Output of a DFT surrogate for materials that may not exist (not calculations):

| Crystal | Symmetry | Method | Interband ε2 (5 eV) |
|---|---|---|---|
| TiVNi<sub>2</sub> | P4/mmm, #123 | ML-r2SCAN | 9.5 |